Neural-network predictions for known or invented materials

Calculations on amorphous SiO2/HfO2 with an oxide layer of 75% Sr and 25% Be with ML-r2SCAN meta-GGA (remark: a learned potential made the glass; this method failed a lab check; the HfO2 is largely crystalline) yield a threshold voltage shift of -0.956 V.
With ML-r2SCAN meta-GGA, we obtain for the amorphous SiO2/HfO2 interface modified by an oxide layer of 75 at.% Li and 25 at.% La on a cation basis (remark: a learned potential made the glass; this method failed a lab check; the HfO2 is largely crystalline) a threshold voltage shift of -0.836 V.
Calculations on the amorphous SiO2/HfO2 interface modified by an oxide layer of 75 at.% Po and 25 at.% Gd on a cation basis with ML-r2SCAN meta-GGA (remark: a learned potential made the glass; this method failed a lab check; the HfO2 is largely crystalline) yield a threshold voltage shift of -0.795 V.
With ML-r2SCAN meta-GGA, we obtain for the amorphous SiO2/HfO2 interface modified by an oxide layer of 75 at.% Ti and 25 at.% Zr on a cation basis (remark: a learned potential made the glass; this method failed a lab check; the HfO2 is largely crystalline) a threshold voltage shift of -0.066 V.
Calculations on the amorphous SiO2/HfO2 interface modified by an oxide layer of 50 at.% Mo and 50 at.% W on a cation basis with ML-r2SCAN meta-GGA (remark: a learned potential made the glass; this method failed a lab check; the HfO2 is largely crystalline) yield a threshold voltage shift of -0.217 V.
With ML-r2SCAN meta-GGA, we obtain for amorphous SiO2/HfO2 with an oxide layer of 50% Dy and 50% Po (remark: a learned potential made the glass; this method failed a lab check; the HfO2 is largely crystalline) a threshold voltage shift of -0.721 V.
With ML-r2SCAN meta-GGA, we obtain for the amorphous SiO2/HfO2 interface modified by an oxide layer of 75 at.% Ta and 25 at.% Sm on a cation basis (remark: a learned potential made the glass; this method failed a lab check; the HfO2 is largely crystalline) a threshold voltage shift of -0.194 V.
With ML-r2SCAN meta-GGA, we obtain for amorphous SiO2/HfO2 with an oxide layer of 50% Ga and 50% Th (remark: a learned potential made the glass; this method failed a lab check; the HfO2 is largely crystalline) a threshold voltage shift of -0.144 V.
With ML-r2SCAN meta-GGA, we obtain for amorphous SiO2/HfO2 with an oxide layer of Ga, at 10.9×10¹⁴ cations/cm² (remark: a learned potential made the glass; this method failed a lab check; the HfO2 is largely crystalline) a threshold voltage shift of 0.134 V.
With ML-r2SCAN meta-GGA, we obtain for the amorphous SiO2/HfO2 interface modified by an oxide layer of 75 at.% Ta and 25 at.% Te on a cation basis (remark: a learned potential made the glass; this method failed a lab check; the HfO2 is largely crystalline) a threshold voltage shift of -0.527 V.
Calculations on amorphous SiO2/HfO2 with an oxide layer of 75% Ta and 25% La with ML-r2SCAN meta-GGA (remark: a learned potential made the glass; this method failed a lab check; the HfO2 is largely crystalline) yield a threshold voltage shift of -0.264 V.
With ML-r2SCAN meta-GGA, we obtain for the amorphous SiO2/HfO2 interface modified by an oxide layer of 50 at.% Ga and 50 at.% Sn on a cation basis (remark: a learned potential made the glass; this method failed a lab check; the HfO2 is largely crystalline) a threshold voltage shift of 0.045 V.
Calculations on amorphous SiO2/HfO2 with a dipole layer of Be oxide (3.6×10¹⁴ cations/cm²) with ML-r2SCAN meta-GGA (remark: a learned potential made the glass; this method failed a lab check; the HfO2 is largely crystalline) yield a threshold voltage shift of 0.054 V.
Calculations on the amorphous SiO2/HfO2 interface modified by an oxide layer of 75 at.% Ti and 25 at.% Al on a cation basis with ML-r2SCAN meta-GGA (remark: a learned potential made the glass; this method failed a lab check; the HfO2 is largely crystalline) yield a threshold voltage shift of 0.006 V.
With ML-r2SCAN meta-GGA, we obtain for a-SiO2/a-HfO2 (oxide layer: 50% Ac + 50% Sc, 3.6×10¹⁴ cations/cm²) (remark: a learned potential made the glass; this method failed a lab check; the HfO2 is largely crystalline) a threshold voltage shift of -0.413 V.
Calculations on the amorphous SiO2/HfO2 interface modified by an oxide layer of 75 at.% Lu and 25 at.% C on a cation basis with ML-r2SCAN meta-GGA (remark: a learned potential made the glass; this method failed a lab check; the HfO2 is largely crystalline) yield a threshold voltage shift of -0.279 V.
Calculations on amorphous SiO2/HfO2 with an oxide layer of 75% Sr and 25% Li with ML-r2SCAN meta-GGA (remark: a learned potential made the glass; this method failed a lab check; the HfO2 is largely crystalline) yield a threshold voltage shift of -1.135 V.
With ML-r2SCAN meta-GGA, we obtain for amorphous SiO2/HfO2 with an oxide layer of 50% Ag and 50% Lu, at 10.9×10¹⁴ cations/cm² (remark: a learned potential made the glass; this method failed a lab check; the HfO2 is largely crystalline) a threshold voltage shift of -0.804 V.
Calculations on the amorphous SiO2/HfO2 interface modified by an oxide layer of 75 at.% Sm and 25 at.% Sr on a cation basis with ML-r2SCAN meta-GGA (remark: a learned potential made the glass; this method failed a lab check; the HfO2 is largely crystalline) yield a threshold voltage shift of -0.714 V.
With ML-r2SCAN meta-GGA, we obtain for amorphous SiO2/HfO2 with an oxide layer of 50% Ga and 50% Sm (remark: a learned potential made the glass; this method failed a lab check; the HfO2 is largely crystalline) a threshold voltage shift of -0.249 V.
Calculations on the amorphous SiO2/HfO2 interface modified by an oxide layer of 75 at.% P and 25 at.% Ga on a cation basis with ML-r2SCAN meta-GGA (remark: a learned potential made the glass; this method failed a lab check; the HfO2 is largely crystalline) yield a threshold voltage shift of -0.298 V.
Calculations on the amorphous SiO2/HfO2 interface modified by an oxide layer of 75 at.% Na and 25 at.% Mg on a cation basis with ML-r2SCAN meta-GGA (remark: a learned potential made the glass; this method failed a lab check; the HfO2 is largely crystalline) yield a threshold voltage shift of -1.325 V.
With ML-r2SCAN meta-GGA, we obtain for the amorphous SiO2/HfO2 interface modified by an oxide layer of 50 at.% W and 50 at.% Pa on a cation basis (remark: a learned potential made the glass; this method failed a lab check; the HfO2 is largely crystalline) a threshold voltage shift of -0.232 V.
With ML-r2SCAN meta-GGA, we obtain for amorphous SiO2/HfO2 with an oxide layer of 75% Ho and 25% Tb (remark: a learned potential made the glass; this method failed a lab check; the HfO2 is largely crystalline) a threshold voltage shift of -0.359 V.
Calculations on the amorphous SiO2/HfO2 interface modified by an oxide layer of 50 at.% Na and 50 at.% W on a cation basis with ML-r2SCAN meta-GGA (remark: a learned potential made the glass; this method failed a lab check; the HfO2 is largely crystalline) yield a threshold voltage shift of -1.008 V.
With ML-r2SCAN meta-GGA, we obtain for amorphous SiO2/HfO2 with a dipole layer of Cs oxide (3.6×10¹⁴ cations/cm²) (remark: a learned potential made the glass; this method failed a lab check; the HfO2 is largely crystalline) a threshold voltage shift of -2.185 V.
With ML-r2SCAN meta-GGA, we obtain for amorphous SiO2/HfO2 with a dipole layer of U oxide (3.6×10¹⁴ cations/cm²) (remark: a learned potential made the glass; this method failed a lab check; the HfO2 is largely crystalline) a threshold voltage shift of -0.257 V.
Calculations on the amorphous SiO2/HfO2 interface modified by an oxide layer of 75 at.% Gd and 25 at.% Sn on a cation basis with ML-r2SCAN meta-GGA (remark: a learned potential made the glass; this method failed a lab check; the HfO2 is largely crystalline) yield a threshold voltage shift of -0.359 V.
With ML-r2SCAN meta-GGA, we obtain for the amorphous SiO2/HfO2 interface modified by an oxide layer of 50 at.% B and 50 at.% Sn on a cation basis (remark: a learned potential made the glass; this method failed a lab check; the HfO2 is largely crystalline) a threshold voltage shift of -0.084 V.
Calculations on the amorphous SiO2/HfO2 interface modified by an oxide layer of 50 at.% Ca and 50 at.% In on a cation basis with ML-r2SCAN meta-GGA (remark: a learned potential made the glass; this method failed a lab check; the HfO2 is largely crystalline) yield a threshold voltage shift of -0.582 V.
With ML-r2SCAN meta-GGA, we obtain for amorphous SiO2/HfO2 with an oxide layer of 75% Li and 25% B (remark: a learned potential made the glass; this method failed a lab check; the HfO2 is largely crystalline) a threshold voltage shift of -0.806 V.